Neural-network predictions for possibly hypothetical materials (not first-principles results).

ML-r2SCAN with hybrid band edges run on Ge₇Sn/a-Ga₂Se₃ interface (remark: a learned potential made the glass; this method failed a lab check) finished: conduction band offset (CBO, Ga₂Se₃ minus Ge₇Sn) = 1.65 eV
ML-DFT-HSE06 run on (101)-oriented F₁₁LiMn₂Rb₃Sc surface (C2/m), from the bulk band edges finished: ionization potential (IP) = 5.67 eV
ML-r2SCAN+rVV10 with HSE06 band edges run on BaTe(100) [Fm-3m]/SnSe(100) [Pnma] finished: hole barrier from BaTe into SnSe = -0.30 eV
ML-DFT-r2SCAN run on Al₅Cu₅O₁₃ (P1) finished: m_e* = 7.1 mₑ
ML-r2SCAN+rVV10 run on Lu2GeTe (I41/amd) finished: shear modulus = 48.5 GPa
ML-DFT-r2SCAN run on AgMg₆Pt₂ (P-3m1) finished: estimated electronic band gap = 0.00 eV
an ML model of the study of adsorption in HSE06+D4 (starting from r2SCAN+rVV10's structures) run on SrPtAs3 (I4mm), (100) surface finished: HSE06-D4 adsorption energy of HCOO = -2.21 eV
ML-r2SCAN+rVV10 with HSE06 band edges run on P-31m SrSb2O6(10-12) on C2221 Y3TaO7(100), fit 2 finished: hole barrier from SrSb₂O₆ into Y₃TaO₇ = -1.62 eV
ML-r2SCAN+rVV10 run on monolayer ZrNCl on Ti3C2Cl2 finished: rigid work of separation = 0.23 J/m²
ML-r2SCAN+rVV10 with HSE06 band edges run on As₄In₄SeTe (R3m), vacancy on the Se sublattice (V_Se), at the chemical potential limit most favorable to the defect (remark: further charges may be stable) finished: ΔH_f (E_F = E_VBM + E_g/2) = 1.30 eV
ML-r2SCAN+rVV10 run on non-crystalline Hf₀.₆₃Si₀.₂Mg₀.₁₇O₁.₈₃ (remark: a learned potential made the glass) finished: elastic modulus = 129 GPa
ML-DFT-HSE06 run on (010)-oriented CuKS₃U surface (Cmcm), from the bulk band edges finished: ionization potential (IP) = 3.37 eV
ML-r2SCAN+rVV10 run on AlCNSi (I4/mmm) finished: shear modulus = 166 GPa
ML-DFT-r2SCAN run on Ni (Fm-3m), dilute Si solute finished: solution energy relative to the elemental solute = -1.53 eV
ML-DFT-r2SCAN run on Sc2Cu3Ga4 (Fmmm) finished: heat of formation = -0.41 eV/atom
ML-DFT-HSE06 run on aluminium arsenate (P2/c) finished: optical dielectric constant = 3.49
ML-HSE06+SOC run on In₀.₅₆₂₅Ga₀.₄₃₇₅P₀.₉₃₇₅Sb₀.₀₆₂₅/GaAs₁₋ₓPₓ (x = 0.0625) heterojunction, pseudomorphic on Si₀.₁₈₇₅Ge₀.₈₁₂₅(001) (remark: this method failed a lab check) finished: hole barrier from In₀.₅₆₂₅Ga₀.₄₃₇₅P₀.₉₃₇₅Sb₀.₀₆₂₅ into GaAs₀.₉₃₇₅P₀.₀₆₂₅ = -0.15 eV
ML-r2SCAN+rVV10 with HSE06 band edges run on ZnAs(100) [Pbca] covered by MoP(0001) [P-6m2] (remark: this method failed a lab check) finished: electron barrier height = 0.80 eV
ML-r2SCAN with HSE06 band edges run on AlP(001)–CoSi interface (remark: this method failed a lab check) finished: electron barrier height = 0.81 eV
ML-DFT-r2SCAN run on Ni₂Ti₃Zr (C2/m) finished: bulk modulus B = 135 GPa
ML-DFT-r2SCAN run on CaHfN₂ (P4/nmm) finished: total (electronic + ionic) dielectric constant = 23.5
ML-r2SCAN+rVV10 with HSE06 band edges run on Ag(100)–single-layer PbI₂ interface (remark: this method failed a lab check) finished: electron barrier height = -0.25 eV
ML-DFT-r2SCAN run on a-Fe₆₇P₁₈Si₁₅ (remark: a learned potential made the glass) finished: mass density = 6.70 g/cm3
ML-r2SCAN and r2SCAN+rVV10 run on As₂CdRbTi (P1) finished: total (electronic + ionic) dielectric constant = 14.1
ML-DFT-r2SCAN run on non-crystalline Si₀.₅₄Mg₀.₂₇Y₀.₁₃Ti₀.₀₆O₁.₆₆₅ (remark: a learned potential made the glass) finished: formation energy = -3.06 eV/atom
ML-DFT-r2SCAN run on Sc4FePd (C2/c), (110) surface finished: work function = 3.06 eV
ML-r2SCAN+rVV10 run on Fe(110)–single-layer h-BN interface finished: rigid work of separation = 1.15 J/m²
ML-DFT-HSE06 run on lutetium niobate (C2/c), H interstitial (Hᵢ) (remark: further charges may be stable) finished: transition level ε(−/0) measured from the VBM = 4.33 eV
ML-r2SCAN with hybrid band edges run on GaAs/a-Ge₀.₈Be₀.₂O₁.₈ interface (remark: a learned potential made the glass; this method failed a lab check) finished: conduction band offset (CBO, Ge₀.₈Be₀.₂O₁.₈ minus GaAs) = 1.03 eV
an ML model of the study of adsorption in HSE06+D4 (starting from r2SCAN+rVV10's structures) run on (112)-oriented In₄Rh₇ surface (P-1) finished: HSE06-D4 E_ad of S = -2.11 eV
ML-DFT-r2SCAN run on CrIn₃Sr₄ (Pmm2) finished: estimated electronic band gap = 0.00 eV